Machine-learning estimates, not calculations

When a complex of Ba on the Sn site and substitutional C on the Sn sublattice in rutile SnO2 is calculated with surrogate HSE06 (remark: shallow levels aren't counted), the -1/-2 level relative to the VBM is 1.74 eV.
When a nearest-neighbor pair of an extra, interstitial Ni atom and an extra, interstitial H atom in diamond cubic Si [Fd-3m] is calculated with surrogate HSE06, the energy gain upon H_i(-1) + Ni_i(0) → H_i–Ni_i(-1) is 0.6 eV.